# Estimates from a network trained on simulations for real and hypothetical materials (not first-principles results)

amorphous silicon-arsenic-antimony-tellurium-selenium (6 at.% Si, 22 at.% As, 10 at.% Sb, 50 at.% Te and 12 at.% Se); ML-r2SCAN+D3 (remark: a learned potential made the glass); predicted Eg (without band tails) 1.13 eV
amorphous Ge22Si7Se71; ML-r2SCAN+D3 (remark: a learned potential made the glass); predicted Eg (without band tails) 1.81 eV
amorphous Si₃₀.₇La₆.₇O₄₄.₄N₁₈.₁; ML-HSE06 hybrid DFT (remark: a learned potential made the glass); predicted energy gap including band tails 4.53 eV
amorphous gallium-silicon-selenium (27 at.% Ga, 12 at.% Si and 61 at.% Se); ML-HSE06 hybrid DFT (remark: a learned potential made the glass); predicted Eg (without band tails) 2.61 eV
amorphous Si₂₈.₄Ta₆.₇O₄₈.₁N₁₆.₉; ML-HSE06 hybrid DFT (remark: a learned potential made the glass); predicted energy gap including band tails 3.44 eV
amorphous Ge₁₅.₁Ta₁₄.₄Y₂.₆O₆₃.₉N₄.₁; ML-HSE06 hybrid DFT (remark: a learned potential made the glass); predicted energy gap including band tails 4.33 eV
amorphous La₁₆.₅Ti₉Si₇.₅Mg₄.₅O₆₂.₄; ML-HSE06 hybrid DFT (remark: a learned potential made the glass); predicted energy gap including band tails 4.87 eV
amorphous Al₂₄.₇Si₁₀.₅Sr₆.₇O₄₅.₄N₁₂.₈; ML-r2SCAN meta-GGA (remark: a learned potential made the glass); predicted energy gap including band tails 3.31 eV
amorphous gallium-germanium-antimony-selenium (29 at.% Ga, 8 at.% Ge, 26 at.% Sb and 37 at.% Se); ML-r2SCAN+D3 (remark: a learned potential made the glass); predicted Eg (without band tails) 1.43 eV
amorphous As52La48 oxide; ML-HSE06 hybrid DFT (remark: a learned potential made the glass); predicted energy gap including band tails 4.97 eV
amorphous Sr₁₉.₁Si₁₇.₄La₆.₉O₄₁.₃N₁₅.₃; ML-r2SCAN meta-GGA (remark: a learned potential made the glass); predicted energy gap including band tails 2.79 eV
amorphous Si78Sr22 oxide; ML-r2SCAN meta-GGA (remark: a learned potential made the glass); predicted energy gap including band tails 4.33 eV
amorphous yttrium-germanium-arsenic-tellurium-selenium (15 at.% Y, 6 at.% Ge, 29 at.% As, 18 at.% Te and 32 at.% Se); ML-r2SCAN+D3 (remark: a learned potential made the glass); predicted Eg (without band tails) 1.54 eV
amorphous As12Ga6Ge4Se78; ML-HSE06 hybrid DFT (remark: a learned potential made the glass); predicted Eg (without band tails) 2.07 eV
amorphous Al₁₉.₄Sr₁₃.₄Mg₆.₅Si₃.₉O₅₆.₈; ML-HSE06 hybrid DFT (remark: a learned potential made the glass); predicted energy gap including band tails 4.88 eV
amorphous Si94Y3Sr3 oxide; ML-r2SCAN meta-GGA (remark: a learned potential made the glass); predicted energy gap including band tails 4.90 eV